{"compound": "C18H13F3INO2(101) surface", "space_group": "P-1, no. 2", "method": "ML-r2SCAN+rVV10", "IP [eV]": 5.8}
{"compound": "C13H8Br3NO", "space_group": "P-1, no. 2", "system": "at T = 300 K", "method": "ML-r2SCAN+rVV10", "κ_lat without phonon-isotope scattering [W/m-K]": 1.4}
{"compound": "TiAl on Si(110), with segregated Sn", "method": "ML-r²SCAN", "interface energy [J/m²]": 0.5}
{"compound": "crystalline W3Ta on amorphous Al2O3 with 2 O/nm² between them", "method": "ML-r²SCAN", "remark": "a learned potential made the glass; this method failed a lab check", "effective metal work function [eV]": 4.3}
{"compound": "MgZn7In8P8S8", "space_group": "P1", "method": "ML-HSE06", "formation energy per atom [eV/atom]": -0.6}
{"compound": "Cs3YTm2Se4S2", "space_group": "P2_1, no. 4", "method": "ML-r²SCAN", "formation energy per atom [eV/atom]": -2.0}
{"compound": "Ba2PdOF6", "space_group": "P2_1, no. 4", "method": "ML-r²SCAN", "remark": "without LO-TO splitting", "maximum zone-center phonon frequency (no LO-TO splitting) [1/cm]": 808}
{"compound": "C12H7BrCl2O3S", "space_group": "P-1, no. 2", "method": "ML-r2SCAN+rVV10", "hole effective mass [m0]": 8}